# Estimates from a network trained on simulations for real and hypothetical materials

formula	symmetry	case	functional	remark	result
cubic cobalt chromium sulfide Co3CrS4	#215	(100)-oriented surface	ML-r2SCAN	-	work function 4.87 eV
a-Ge13Se50Te37	-	-	ML-r2SCAN+rVV10	a learned potential made the glass	formation energy -0.02 eV/atom
amorphous In72Mo20Ga8 oxide	-	-	ML-r2SCAN+rVV10	a learned potential made the glass	formation energy -1.93 eV/atom
orthorhombic calcium indium chromium selenide CaInCrSe4	#74	-	ML-G0W0 with spin-orbit coupling	-	estimated band gap 1.70 eV
GaAs1−xSbx (x = 0.75)/InxAl1−xAs (x = 0.5) heterojunction on a (001) InP substrate	-	-	ML-HSE06+SOC	this method failed a lab check	hole barrier from the first layer into the second 0.93 eV
rhombohedral scandium iridium oxide Sc6IrO12	#148	-	ML-r2SCAN, quasi-harmonic to first order	-	mean linear thermal expansion at 300 K by r2SCAN 7.2 10⁻⁶/K
amorphous Ta0.7B0.3O2.2 on monolayer MoSe2	-	-	ML-r2SCAN with hybrid band edges	a learned potential made the glass; this method failed a lab check	electron barrier 0.71 eV
tetragonal magnesium lanthanum oxide MgLa2O4	#91	-	ML-r2SCAN+U	-	estimated band gap 4.00 eV
tetragonal USbAs	#129	-	ML-r2SCAN	-	plasma frequency 2.54 eV
Ta2B on CdZnTe2(001)	-	-	ML-r2SCAN with HSE06 band edges	this method failed a lab check	electron barrier 0.81 eV
amorphous Zr60Si33Hf7 oxide	-	-	ML-r2SCAN+rVV10	a learned potential made the glass	Young's modulus 109 GPa
largely disordered HfPt gate on HfO2	-	-	ML-r2SCAN	a learned potential made the glass; this method failed a lab check	effective work function 3.62 eV
a-Si0.51La0.37Ti0.12OxNy (N/(N+O) = 0.33)	-	-	ML-r2SCAN	a learned potential made the glass	formation energy -2.61 eV/atom
orthorhombic Y6Mg5Bi intermetallic	#71	(105)-oriented surface	ML-r2SCAN	-	work function 3.51 eV
tetragonal NbPt6Cu intermetallic	#123	-	ML-r2SCAN	-	bulk modulus 256 GPa
Be2GeSiN4	Pc	-	ML-r2SCAN	-	formation energy -1.09 eV/atom
VNi3 on ZnO(10-10)	-	-	ML-r2SCAN	-	interface energy 1.35 J/m²
triclinic C11H19ClNTaOSi	#2	-	ML-r2SCAN+rVV10	-	hole mass 12.5 m_e
orthorhombic Hf3Fe2Sn3HRh2	#63	-	ML-r2SCAN	-	shear modulus 63 GPa
tetragonal ordered Ga0.25Al0.75P	#121	(102)-oriented surface	ML-r2SCAN	-	surface energy 1.01 J/m2
triclinic Zr2V3Zn9Fe3 intermetallic	#2	-	ML-r2SCAN	-	formation energy -0.11 eV/atom
amorphous Si55Ba29B16 oxide	-	-	ML-r2SCAN+rVV10	a learned potential made the glass	density 3.44 g/cm³
Ba0.5Pb0.5Zr0.5Ge0.5O3/CaHfO3 heterojunction on a (001) BiScO3 substrate	-	-	an ML model of a dielectric-dependent hybrid+SOC	this method failed a lab check	electron barrier from the first layer into the second 1.57 eV
amorphous Al94Y6 oxynitride with 50% N	-	-	ML-r2SCAN+rVV10	a learned potential made the glass	formation energy -2.27 eV/atom